Estimated by a model fitted to DFT

surrogate r²SCAN+rVV10 gives the Zn(0001)/rock salt-structured ScN(001) interface (remark: this method failed its lab check) a W$_{sep}$ of 1.1 J m⁻².